Machine-learning estimates, not calculations

According to ML-predicted DFT (r2SCAN), Pd migration by the interstitial mechanism in ZnS [F-43m] (zinc-blende, charge 0) has a migration barrier of 0.57 eV. According to estimated DFT (r2SCAN), the vanadium–vacancy pair moving on the Si sublattice in 4H-silicon carbide (neutral) has a migration barrier of 4.98 eV. According to surrogate DFT (r2SCAN), N interstitial migration in β-gallium(III) oxide (-1 charge state) has a migration barrier of 1.31 eV. According to ML-estimated hybrid DFT (HSE06), Bi interstitial migration in zinc-blende aluminum arsenide (+1 charge state) has a migration barrier of 1.28 eV. At the ML-DFT (r2SCAN) level, Ba migration by the vacancy mechanism in Al [Fm-3m] (fcc, on Al's site, paired with a vacancy of Al) shows a migration barrier of 1.67 eV. According to ML-DFT (r2SCAN), Cr interstitial migration in anatase titanium dioxide (+4 charge state) has a migration barrier of 1.17 eV. At the estimated DFT (r2SCAN) level, Ar migration by the interstitial mechanism in GaSb [F-43m] (zinc-blende, charge 0) shows a migration barrier of 0.98 eV.